Output of a DFT surrogate (not simulated directly)

ZnBa₂N₂ [I4/mmm, No. 139] was studied in ML-DFT-r2SCAN (remark: without LO-TO splitting), where its ω_max(Γ) equals 689 cm^-1.
Within ML-r2SCAN+rVV10, La₂Hf₂O₇(110) on a TiO₂(101) (P4₂/mnm) substrate (remark: this method failed a lab check) is found to have an ideal work of separation of 1.2 J m⁻².
The (100) surface of HfInGa2 [P2/m] was studied in ML-DFT-r2SCAN, where its meta-GGA (r2SCAN) adsorption energy for *O equals -0.8 eV.
Within ML-r2SCAN with HSE06's shift, amorphous Se₀.₅₁As₀.₂₈Ge₀.₂₁ (remark: a learned potential made the glass; this method failed a lab check) is found to have a predicted Eg (Tauc) of 1.4 eV.